Surrogate-model predictions

1. Pa-3 PdAs2(100) on Pm-3m YB6(110): ML-r²SCAN+rVV10 interface separation energy 1.8 J m-2
2. ZnPtF₆(123̄2) covered by Bi(011̄2): ML-r²SCAN+rVV10 (remark: this method failed a lab check: work of separation) interface separation energy 0.67 J m-2
3. I4/mmm Pa(110) on Fm-3m YB12(111): ML-r²SCAN+rVV10 interface separation energy 6.41 J m-2
4. CuAu(101) on BeO(10−10) (wurtzite structure): ML-r²SCAN+rVV10 (remark: this method failed a lab check: a work of adhesion's change between two substrates) work of interfacial separation per unit area 0.54 J m-2
5. ZrGe(010) covered by Pd₁₆S₇(110): ML-r²SCAN+rVV10 interface separation energy 3.3 J m-2
6. Ba₃TiS₅(001) covered by Y₂BiO₂(001): ML-r²SCAN+rVV10 (remark: this method failed a lab check: work of separation) interface separation energy 1.12 J m-2
7. Hf(101̄1) covered by β-Co(100): ML-r²SCAN+rVV10 interface separation energy 4.78 J m-2
8. WC(101̄0) covered by WSi₂(001): ML-r²SCAN+rVV10 interface separation energy 3.56 J m-2
9. I4/mcm Cr5B3(001) on Cmc21 Rb2Se3(010): ML-r²SCAN+rVV10 (remark: this method failed a lab check: work of separation) interface separation energy 2.51 J m-2
10. I41/amd WB(001) on P6/mmm SrPd5(10-10): ML-r²SCAN+rVV10 interface separation energy 3.72 J m-2
11. CuZn(110)/MgTiO₃(101̄4) (ilmenite structure) stack: ML-r²SCAN+rVV10 (remark: this method failed a lab check: a work of adhesion's change between two substrates) work of interfacial separation per unit area 0.89 J m-2
12. Pm-3m TiTc(111) on P42/mnm IrO2(110): ML-r²SCAN+rVV10 interface separation energy 4.79 J m-2
13. CdSnAs₂(110) covered by TaSb₂(001): ML-r²SCAN+rVV10 (remark: this method failed a lab check: work of separation) interface separation energy 1.89 J m-2
14. TiO₂(100) [P4₂/mnm] covered by AlNbO₄(201̄): ML-r²SCAN+rVV10 interface separation energy 0.67 J m-2
15. NbIr(101) covered by Gd₂BiO₂(103): ML-r²SCAN+rVV10 interface separation energy 2.31 J m-2
16. SiGe(110) covered by Pt₅Se₄(001): ML-r²SCAN+rVV10 (remark: this method failed a lab check: work of separation) interface separation energy 1.6 J m-2
17. P63/mmc Ti(10-10) on Cmcm Pd3S(001): ML-r²SCAN+rVV10 interface separation energy 4.49 J m-2
18. Nb₃Au(100) covered by Pd(100): ML-r²SCAN+rVV10 interface separation energy 4.82 J m-2
19. Sc(0001)/NiSi₂(110) (fluorite structure) stack: ML-r²SCAN+rVV10 (remark: this method has passed no lab check, and failed one on pairs that react) work of interfacial separation per unit area 3.78 J m-2
20. Pm-3m BaNbO3(100) on F-43m ZnSe(100): ML-r²SCAN+rVV10 (remark: this method failed a lab check: work of separation) interface separation energy 1.34 J m-2
21. LaOS(201) covered by cubic GeTe(100): ML-r²SCAN+rVV10 interface separation energy 0.84 J m-2
22. Pb(111)/NiSi₂(111) (fluorite structure) stack: ML-r²SCAN+rVV10 (remark: this method has passed no lab check, and failed one on pairs that react) work of interfacial separation per unit area 1.25 J m-2
23. ScPtSb(100) covered by Ir₃Ge₇(100): ML-r²SCAN+rVV10 (remark: this method failed a lab check: work of separation) interface separation energy 2.17 J m-2
24. Li₃N(112̄0) covered by Ti(101̄0): ML-r²SCAN+rVV10 (remark: this method failed a lab check: work of separation) interface separation energy 2.9 J m-2